Estimates, from a fitted model

# ML-estimated energy of formation [eV per atom]; ML-estimated average volume per atom [Å³]; ML-estimated melting point [kelvin]; ML-estimated Debye characteristic temperature [kelvin]
PbO3 = -0.61 13.7 955 252
Ag$_2$Os$_3$SeO$_9$ = -0.86 12.1 1243 311
Rb$_3$Cd$_2$Br$_7$ = -1.59 34 734 143
CBr$_3$ = 0.00 29 274 126
CsAl$_3$H$_{10}$ = -0.15 13.1 651 382
MnNb$_2$ = -0.06 16.0 1955 368
BaBi$_2$MoO$_7$ = -1.99 16.0 1283 252
CoNi$_5$ (Cmmm) = -0.03 10.9 1637 464
HfI = -0.81 28 1591 163
NaTmF4 = -3.99 12.6 1177 358
VSb = -0.22 18.9 1577 303
NaSbS = -0.73 27 798 212
MgW6O13 = -2.09 11.2 1885 438
Cs$_2$B$_2$WO$_6$ = -2.40 15.9 1269 266
Sn$_2$SeO$_4$ = -1.52 15.4 1310 320
Ge3Pt (Pnma) = -0.26 17.7 954 292
Nd5Zn3 = -0.28 27 1026 186
ScNb$_2$ = -0.03 19.8 1893 233
NaH2IO (Pm-3m) = -1.21 18.6 596 198
CCaLi$_2$ = -0.03 15.1 1143 497
Ag$_{17}$O$_{47}$ = 0.14 12.8 579 251
Na$_2$NO$_4$ = -1.13 12.7 673 354
Rb$_6$BaSn$_3$I$_{20}$ = -1.10 44 698 101
TiMnBi$_2$Te$_6$ = -0.42 30 972 162